Surrogate-model predictions

{"compound": "I4/m Nb21S8(110) on Im-3m Nb(110)", "method": "estimated r2SCAN+rVV10", "work of separation [J/m²]": 4.2}
{"compound": "cubic Pd3Sn (111)/rock-salt ErAs (100)", "method": "estimated r2SCAN+rVV10", "work of separation [J/m²]": 1.83}
{"compound": "hexagonal Zr5Al3C (0001)/orthorhombic Co2Si (101)", "method": "estimated r2SCAN+rVV10", "work of separation [J/m²]": 4.56}
{"compound": "Cmcm ZrSi2(001) on P4/mmm CuAu(101)", "method": "estimated r2SCAN+rVV10", "work of separation [J/m²]": 2.66}
{"compound": "rhombohedral Ni3S2 (01-12)/orthorhombic MoP2 (111)", "method": "estimated r2SCAN+rVV10", "work of separation [J/m²]": 2.61}
{"compound": "hexagonal YB2 (10-11)/tetragonal InGaP2 (100) [zincblende (110)]", "method": "estimated r2SCAN+rVV10", "remark": "this method failed a lab check: work of separation", "work of separation [J/m²]": 1.72}
{"compound": "Hf(0001) on C-ended Ti3AlC(001) (antiperovskite structure)", "method": "estimated r2SCAN+rVV10", "remark": "this method has passed no lab check, and failed one on pairs that react", "work of separation [J/m²]": 3.73}
{"compound": "monoclinic HfZrO4 (001) [ferroelectric hafnia (100)]/cubic BaSe (100)", "method": "estimated r2SCAN+rVV10", "work of separation [J/m²]": 0.69}
{"compound": "fcc Ni (110)/rhombohedral Bi (01-12)", "method": "estimated r2SCAN+rVV10", "work of separation [J/m²]": 2.55}
{"compound": "CsCl-type LiTl (110)/orthorhombic LaYO3 (001)", "method": "estimated r2SCAN+rVV10", "remark": "this method failed a lab check: work of separation", "work of separation [J/m²]": 1.21}
{"compound": "orthorhombic SrSnO3 (010)/perovskite CaSnO3 (010)", "method": "estimated r2SCAN+rVV10", "work of separation [J/m²]": 3.12}
{"compound": "Nb(110) on SrF2(110) (fluorite structure)", "method": "estimated r2SCAN+rVV10", "remark": "this method failed a lab check: a work of adhesion's change between two substrates", "work of separation [J/m²]": 0.67}